Calculated results with some random noise added

- AlAs, diffusion of interstitial Zr, 1+ charge state, unpaired electrons: 3: approximate DFT-r2SCAN (remark: If the spin changes on the way, to 1 unpaired electrons, the barrier in r2SCAN could be as low as 1.82 eV) migration barrier in all three dimensions 2.53 eV